Neural-network predictions for possibly hypothetical materials (not first-principles results)

| Crystal | Space group | System | Method | Remark | Result |
|---|---|---|---|---|---|
| YTaO4(010) with an Ir(111) overlayer | - | - | ML-r2SCAN+rVV10 with HSE06 band edges | - | electron barrier 1.60 eV |
| Ba3Ga2Ti | Cmmm, no. 65 | - | ML-r2SCAN | - | shear modulus 13.2 GPa |
| CaAl4S7 | Pmn21 | Li on Ca's site, in the growth that favours it most | ML-r2SCAN with HSE06 band edges | further charges may be stable | formation energy with Fermi level in mid gap -0.14 eV |
| a-SiO2/(Al,Y)O_x/a-HfO2 (Al:Y = 50:50 in the interlayer) | - | - | ML-r2SCAN | a learned potential made the glass; this method failed a lab check; the HfO2 is largely crystalline | threshold shift -0.171 V |
| Al5InN7Sc | P-3m1, no. 164 | - | ML-r2SCAN | - | electronic permittivity 5.06 |
| Cs13Ge10In6Ta2 | P-1, no. 2 | - | ML-r2SCAN+rVV10 | - | energy of formation -0.26 eV/atom |
| monolayer MoSSe (S side down)/Cd(10-10) interface | - | - | ML-r2SCAN+rVV10 | - | unrelaxed work of separation 0.47 J/m² |
| C2Ta3 | Immm, no. 71 | - | ML-r2SCAN | - | predicted band gap 0.00 eV |
| Be4CaSb2Te5Tl2 | P1, no. 1 | - | ML-r2SCAN+rVV10 | - | shear modulus 21.5 GPa |
| P4/nmm ZrSiS(001) on Pnma MoO3(100) | - | - | ML-r2SCAN+rVV10 with HSE06 band edges | this method failed a lab check | electron barrier 0.23 eV |
| LaMgMnSi2 | I-4m2, no. 119 | pair of La_Mg and Mg_La antisite defects, charge: 0 | ML-r2SCAN | - | energy to exchange two nearby atoms 2.80 eV |
| MnS5Zn4 | C2/m, no. 12 | - | ML-r2SCAN and HSE06 | - | static permittivity 9.7 |
| CoPdSn4(0001) | R-3m, no. 166 | - | ML-r2SCAN | - | work function 4.36 eV |
| Hf0.52Pb0.48O1.52 glass | - | - | ML-r2SCAN+rVV10 | a learned potential made the glass | Young's modulus 62 GPa |
| cubic CoSi(100) grown on cubic NaCl(110), coincidence cell 3 | - | - | ML-r2SCAN+rVV10 | this method failed a lab check | work of separation 0.55 J/m² |
| F12INSSc2(100) | Pa-3, no. 205 | - | ML-r2SCAN | - | ionization energy 8.02 eV |
| Ag8Ir8O27 | P-4m2, no. 115 | - | ML-PBEsol | - | shear modulus 84 GPa |
| amorphous Bi60Ag30P10 oxide | - | - | ML-r2SCAN+rVV10 | a learned potential made the glass | formation energy -1.33 eV/atom |
| In2La5Rh2 | Cmce, no. 64 | - | ML-r2SCAN | - | shear modulus 13.2 GPa |
| Co4Hf9Sc6Ta6Zn5 | P4/mmm, no. 123 | - | ML-r2SCAN | - | energy of formation -0.15 eV/atom |
| Si0.875Sn0.125/Si0.09375Ge0.90625 on Zn0.5625Cd0.4375Se(110) | - | - | ML-HSE06 with spin–orbit coupling | this method failed a lab check | hole barrier from the first layer into the second -0.36 eV |
| amorphous Ga67P33 oxide | - | - | ML-r2SCAN+rVV10 | a learned potential made the glass | formation energy -2.19 eV/atom |
| O6SbScTi | P312, no. 149 | 300 K | ML-r2SCAN | - | isotopically pure lattice thermal conductivity 8.7 W/(m K) |
| trigonal Pr2O2Se(0001) covered by hexagonal Cr2AlC(0001) | - | - | ML-r2SCAN+rVV10 with HSE06 band edges | this method failed a lab check; 4f levels left out | electron barrier 0.79 eV |